Estimates from a network trained on simulations for real and hypothetical materials.

Calculations on TlCuCdSiS4 (P31) with ML-DFT (r2SCAN) yield a static εr of 14.6. With ML-r2SCAN+U, with HSE06's ε∞, we obtain for Sc3MnO6 (R-3) a static εr of 15.6. With ML-r2SCAN and r2SCAN+rVV10, we obtain for dibromine trioxide (Br2O3) (P2_12_12_1) a static εr of 9.5. Calculations on Li6Mg3CrF2O12 (P1) with ML-r2SCAN+U, with HSE06's ε∞ yield a static εr of 9.5.